Fe<sub>2</sub>SnPbSe<sub>4</sub>O<sub>16</sub> [C2/m]
functional: ML-r2SCAN+U
energy difference from the first conduction band to the next with the same spin: 0.0 eV

C<sub>11</sub>H<sub>16</sub>N<sub>2</sub>O<sub>2</sub>GeW [P-1]
functional: ML-r2SCAN+rVV10
hole density-of-states effective mass: 9 mₑ

Au<sub>3</sub>Lu [Pm-3m]
functional: ML-r²SCAN
magnetic moment: 0.00 μB per atom

TaRh<sub>2</sub>Au [P4/mmm]
functional: ML-r²SCAN
predicted band-gap energy (incl. SOC): 0.0 eV

FrPaAs<sub>2</sub> [R-3m]
functional: ML-r2SCAN+rVV10 shifted to the HSE06 gap
ideal PCE at 0.5 μm absorber thickness (direct transitions only): 24 %

TlCr<sub>3</sub>(WO<sub>4</sub>)<sub>2</sub>(OH)<sub>6</sub> [R-3m]
functional: ML-r2SCAN+U
effective hole mass along the crystallographic c axis: 10 mₑ

Tl<sub>2</sub>Sc<sub>2</sub>NpS<sub>6</sub> [C2/m]
functional: ML-r2SCAN+rVV10
cohesive energy per atom: 5.0 eV per atom

Mg2SiB2 [P-6m2]
functional: ML-r²SCAN
second-order elastic constant C<sub>44</sub>: 39 GPa